Estimated by a model fitted to DFT

Formula  Case  Theory  Remark  Result
β-gallium(III) oxide  (Mo_Ga–Fe_i) defect complex  surrogate HSE  shallow levels aren't counted  transition level (4+/3+) below E_c 2.76 eV
α-aluminum oxide  (C_i–K_i) defect complex  ML-predicted HSE  shallow levels aren't counted  donor level (+/0) above E_v 4.67 eV
silicon  (Ti_Si–Li_i) defect complex  ML-predicted HSE  -  pairing energy (isolated defects minus complex) for neutral pair from neutral constituents 0.17 eV
monoclinic hafnia  (La_Hf–Vac_Hf) defect complex  ML-predicted HSE  -  pairing energy (isolated defects minus complex) for neutral pair from neutral constituents 1.35 eV